Surrogate-model predictions

Crystal	Functional	Work of separation W_sep [J m-2]
δ-NbN(100) covered by TaAs2(20-1)	ML-estimated r2SCAN+rVV10	1.64
P63/mmc Mg(0001) on Pm-3m LaCd(100)	ML-estimated r2SCAN+rVV10	1.43